Note: every value here is a machine-learned estimate of the named method's result; none was calculated or measured. Some random noise has been added.

For the pair dissociation energy (energy needed to split the neutral pair into isolated neutral defects) of Cu2O (Pn-3m) containing C occupying one O site and one Cr atom in place of a host Cu atom as nearest neighbours, ML-estimated HSE06 yields 2.1 eV.
The ML-estimated HSE06 number for the binding energy of the added interstitial of a single O interstitial bound to a single As3V defect in silicon (remark: all defects neutral) is 1.3 eV.
This section concerns orthorhombic perovskite-type LaScO3(001) covered first with 9.7e14 atoms/cm² of F and then with RuAl(110) (remark: not checked against measurements), whose relaxed adhesion energy (work per area to split the interface, minimized over which surface keeps the impurity) in ML-estimated r2SCAN is 1.3 J/m².
Applied to an extra Ru atom between lattice sites directly beside interstitial Ta in SiGe, ordered as zinc blende (the real alloy is random), ML-estimated HSE06 gives the binding energy (neutral pair relative to its separate neutral parts, positive if bound) as 1.1 eV.
The ML-estimated r2SCAN+rVV10 result for the relaxed separation energy per unit area of the interface between Ca(111) and B-ended W2B(001) (CuAl2 structure) containing 5.7 S atoms per square nanometre (remark: this method has passed no lab check, and failed one on pairs that react) is about 2.54 J/m2.
At the ML-estimated r2SCAN level, the segregation energy (negative when the best interface site is more stable than a site inside the semiconductor) for substitutional In at the interface that Si(001) forms with amorphous Sn0.6Zn0.4O1.6 (remark: an idealized interface; a learned potential made the glass) is -0.93 eV.
Density functional theory with ML-estimated HSE06 puts the defect binding energy (pair and separate parts all uncharged, positive means bound) for the nearest-neighbour configuration of one Ag atom in place of a host Cd atom and substitutional Ga on the Cd site in zinc-blende CdTe at 1.9 eV.
In this work, the binding energy (separated minus paired, all defects neutral) for the 1NN complex of interstitial Li with Bi at a site normally held by F in CaF2 (Fm-3m) at the ML-estimated HSE06 level is 4.4 eV.
The predicted stepwise interstitial binding energy for one Ta atom in an interstitial position attached to a complex of one vacancy and four Ga on adjoining lattice sites in germanium (remark: all defects neutral), using ML-estimated HSE06, is 2.5 eV.
In this work, the relaxed film-substrate work of separation for Co(0001) on delafossite-type PdCoO2(01-12) with H at 2/3 monolayer coverage between them (remark: not checked against measurements) at the ML-estimated r2SCAN level is 1.3 J/m2.
At the ML-estimated r2SCAN+rVV10 level, the relaxed separation work for the Co(0001)/Sr-ended SrHfO3(101) (orthorhombic perovskite structure) boundary decorated with S at an areal density of 8.3 nm^-2 (remark: this method failed a lab check: a work of adhesion's change between two substrates) is 0.51 J/m².
If ML-estimated r2SCAN is used for substitutional Be in the interfacial region of PtSn2 (relaxed from COD 1539835)/Si(001) (remark: an idealized interface), the resulting best-site segregation energy is -2.51 eV.
Method: ML-estimated HSE06; property: neutral complex binding energy; structure: a substitutional Ga atom in the first coordination shell of Ba on the Ge sublattice in germanium; value: 0.36 eV.
With the ML-estimated r2SCAN functional, the work of separation (relaxed separated slabs minus the joined interface, per unit area, with the impurity on its preferred side) for a film of Ca(001) on B-ended ZrB2(0001) (aluminium diboride structure) with 7.7 atoms of P per square nanometre at the interface (remark: not checked against measurements) works out to 0.71 J/m2.
